Surrogate-model predictions

estimated HSE06 run on zinc-blende GaSb (F-43m), substitutional F on the Sb sublattice paired with Ga at a Sb site (remark: shallow levels aren't counted) finished: energy of the 0/-2 transition below the conduction band bottom = 0.16 eV
surrogate HSE06 run on cubic BN, Fe_B-H_i complex (remark: shallow levels aren't counted) finished: charge transition level (0/-1) below the conduction band minimum = 0.94 eV
ML-predicted HSE06 run on monoclinic ZrO2, Fe atom at an interstitial site beside Ti substituting for Zr (remark: shallow levels aren't counted) finished: transition level below conduction band (+2/+1) = 2.81 eV
ML-predicted HSE06 run on zinc-blende AlAs, nearest-neighbour configuration of the Cu interstitial and F substituting for As (remark: shallow levels aren't counted) finished: energy of the +1/-1 transition below the conduction band bottom = 0.66 eV
ML-predicted HSE06 run on zircon-type HfSiO4, Be on Si's site next to Br on O's site (remark: shallow levels aren't counted) finished: charge transition level (0/-1) below the conduction band minimum = 5.39 eV
surrogate HSE06 run on monoclinic Ga2O3, Ge on Ga's site next to Zn on Ga's site (remark: shallow levels aren't counted) finished: transition level below conduction band (+1/0) = 3.57 eV
ML-estimated DFT-HSE06 run on baddeleyite-type HfO2, defect pair of the vanadium interstitial and a sulfur dopant on an oxygen site (remark: shallow levels aren't counted) finished: charge-state transition level (+/0) under the CBM = 1.68 eV
estimated HSE06 run on MgO (Fm-3m), Fe atom occupying a Mg site paired with substitutional Sc on the Mg sublattice (remark: shallow levels aren't counted) finished: charge transition level (+2/+1) below the conduction band minimum = 3.62 eV
estimated DFT-HSE06 run on CaF2 (Fm-3m), interstitial F next to interstitial vanadium (V, which isn't a vacancy) (remark: shallow levels aren't counted) finished: (2+/+) thermodynamic transition level below the conduction band edge = 8.48 eV
ML-HSE06 run on bulk 2H-MoS2, C on S's site next to Zr on Mo's site (remark: shallow levels aren't counted) finished: E_C − ε(0/-1) = 1.28 eV
ML-HSE06 run on rhombohedral LaAlO3, single Cd atom replacing Al adjacent to Ti occupying one Al site (remark: shallow levels aren't counted) finished: ε(+2/+1) measured down from the conduction band edge = 5.03 eV
ML-estimated HSE06 run on zinc-blende InP (F-43m), 1NN complex of substitutional B on the In site with Ga substituting for P (remark: shallow levels aren't counted) finished: distance of the +1/0 level below the conduction band = 0.74 eV
ML-HSE06 run on orthorhombic Si2N2O, As substituting for Si paired with P on the Si site (remark: shallow levels aren't counted) finished: transition level below conduction band (-2/-4) = 0.11 eV
ML-HSE06 run on 3C-SiC (F-43m), nearest-neighbor pair of an extra, interstitial K atom and Cl in place of one Si atom (remark: shallow levels aren't counted) finished: transition level below conduction band (+3/+2) = 1.79 eV
estimated HSE06 run on rutile TiO2, complex of Sn at a Ti site and a Ti_i interstitial (remark: shallow levels aren't counted) finished: +1/0 transition level relative to the CBM (downward) = 0.05 eV
ML-estimated HSE06 run on α-quartz SiO2, complex of a Be_Si substitution and Ga on the O site (remark: shallow levels aren't counted) finished: 0/-1 level below the conduction band minimum = 3.59 eV